Surrogate-model predictions

P6/mmm NdGa2(10-12) on Pm-3m Mg3NF3(100) / ML-predicted r2SCAN+rVV10 (remark: this method failed a lab check: work of separation) / work of separation 1.21 J/m²
I4/mmm Ba₄As₂O(110) covered by P6̄m2 TaN(101̄0) / ML-predicted r2SCAN+rVV10 (remark: this method failed a lab check: work of separation) / work of separation 0.71 J/m²
P6₃/mmc LiO(0001) covered by Fd3̄m NdPt₂(111) / ML-predicted r2SCAN+rVV10 (remark: this method failed a lab check: work of separation) / work of separation 4.17 J/m²
P-6m2 TaN(10-11) on R-3m PtCoO2(01-12) / ML-predicted r2SCAN+rVV10 / work of separation 4.02 J/m²